We study Tb$_{2}$SnBr$_{2}$, whose ML-estimated melting point is 1600 K.